Estimates, from a fitted model

For each compound: ML-estimated linear thermal expansion coefficient [10⁻⁶/K]; ML-estimated bulk modulus K [GPa]; ML-estimated energy of formation [eV atom⁻¹]; ML-estimated melting temperature [kelvins]; ML-estimated highest phonon frequency [cm⁻¹]
Sc2Ti2O7 [C2/m] is 4.8 150 -3.5 2000 884
V0.9Mo0.1 is 9 170 -0.05 2000 292
Zn0.91Co0.09O is 5.6 140 -1.7 1900 588
IrO8W2 is 5.2 130 -1.7 1400 1000
Be3O18Rh2Si6 [P6/mcc] is 1.6 150 -2.7 1900 1186
NiRhTi is 10 200 -0.58 1600 302
FeHO6Si2 [C2/c] is 7.8 80 -2.4 1200 1908
Al2Ge3Mg3O12 is 6.7 160 -2.7 1900 913
Ho6O23Zn2Zr6 is 8 170 -3.6 2200 768
CuO2Rb2 is 22 36 -1.2 1100 611
Fe2.84Nd0.16O4 is 10 180 -1.8 1700 661
Mn2Na2O6Si is 13 90 -2.4 1400 956
Sc0.3Y0.7 is 10 45 -0.10 1600 184
corundum-type dicobalt trioxide is 8 240 -1.3 1800 666
La2NaO6Sb is 12 100 -2.9 2000 693
GdAs2 is 13 75 -1.1 1600 240